# Neural-network predictions for materials that may not exist (not simulated directly)

With ML-hybrid DFT (HSE06), we obtain for DyBi$_{2}$O$_{4}$Br(102) (P4/mmm, no. 123) (from the bulk band edges) (remark: 4f levels left out) an ionization energy of 6.3 eV.
Calculations on V$_{2}$RhFe$_{5}$ (P4/mmm, no. 123) with ML-DFT (r2SCAN) yield a shear modulus of 82 GPa.
With ML-DFT (r2SCAN), we obtain for MgRu$_{2}$O$_{5}$ (C2/m, no. 12) (remark: without LO-TO splitting) a highest zone-center phonon frequency of 730 cm-1.
With ML-DFT (r2SCAN), we obtain for ZnCaO$_{2}$ (I4$_{1}$/amd, no. 141) an estimated band gap of 2.5 eV.
With ML-DFT (r2SCAN), we obtain for Al$_{3}$Cd$_{3}$Ga$_{4}$Si$_{2}$ (P-3m1, no. 164) a bulk modulus of 66 GPa.
Calculations on In$_{0.1875}$Ga$_{0.8125}$As/In$_{0.625}$Ga$_{0.375}$P on a (110) Ge substrate with ML-HSE06 with spin–orbit coupling (remark: this method failed a lab check) yield an electron barrier from the first layer into the second of 0.2 eV.
With ML-DFT (r2SCAN), we obtain for crystalline NbRu on top of a-HfSiO$_{4}$ (remark: a learned potential made the glass) a unrelaxed work of separation of 2.3 J/m².
Calculations on Va$_\text{F}$ migration in Mn$_{3}$In$_{3}$F$_{11}$ (P1, no. 1) (ion charge: -1, path: the easiest) with ML-HSE06 on a learned potential's paths yield a migration barrier of 0.2 eV.
Calculations on a two-layer CuS slab with ML-r2SCAN+rVV10 (remark: this method failed a lab check) yield a work of separation of 0.38 J/m².
With ML-DFT-PBEsol, we obtain for ReN$_{2}$ (rhenium dinitride) (Fd-3m, no. 227) a phonon-limited resistivity at 300 K of 79 μΩ cm.
Calculations on the (001) surface of LaNi5Ga7 (Imm2) with an ML model of the study of adsorption in HSE06 (starting from r2SCAN's structures) yield an adsorption energy of COOH by HSE06 of -1.4 eV.
With ML-DFT (r2SCAN), we obtain for PbBAsO$_{5}$ (P3$_{1}$, no. 144) a bulk modulus of 87 GPa.
Calculations on amorphous Si76Al20Sr4 oxide with ML-r2SCAN+rVV10 (remark: a learned potential made the glass) yield a Young's modulus of 71 GPa.
Calculations on YNbON$_{2}$ (P1, no. 1) with ML-hybrid DFT (HSE06) yield an electronic permittivity of 7.4.
With ML-DFT (r2SCAN), we obtain for melt-quenched amorphous Si-Al-O-N (cation ratio Si:Al = 76:24, N/(N+O) = 0.15) (remark: a learned potential made the glass) a static dielectric constant of 5.2.
With ML-r2SCAN+rVV10, we obtain for the (11-21) surface of K2Sb3S3 (P63/mcm) a work function of 3.8 eV.
Calculations on GeB$_{2}$Bi$_{4}$O$_{11}$ (C2, no. 5) with ML-hybrid DFT (HSE06) yield a static dielectric constant of 29.
Calculations on amorphous Al60Si40 oxide with an ML model of a learned potential yield a density of 2.6 g/cm³.
With ML-hybrid DFT (HSE06), we obtain for PbSn$_{7}$O$_{16}$ (P2, no. 3) an estimated band gap of 2.5 eV.
Calculations on melt-quenched amorphous Ga$_{0.61}$Al$_{0.36}$Hf$_{0.03}$O$_{x}$ with ML-r2SCAN+rVV10 (remark: a learned potential made the glass) yield a density of 4.7 g/cm³.
Calculations on Li$_{2}$Y$_{2}$MgNbZr$_{2}$N$_{7}$ (R3m, no. 160) with ML-DFT (r2SCAN) yield a shear modulus of 130 GPa.
Calculations on YAlO$_{3}$(001) covered by Ni(111) with ML-r2SCAN+rVV10 with HSE06 band edges yield an electron barrier of 3.5 eV.
Calculations on Va$_\text{Ti}$[0] in Ti$_{5}$Ag$_{4}$ (P6$_{3}$/mcm, no. 193) (Ti-rich) with ML-DFT (r2SCAN) yield a formation energy of 1.6 eV.
With ML-r2SCAN with HSE06's shift, we obtain for melt-quenched amorphous Si-Zr-O-N (cation ratio Si:Zr = 68:32, N/(N+O) = 0.47) (remark: a learned potential made the glass; this method failed a lab check) an estimated Tauc gap of 3.7 eV.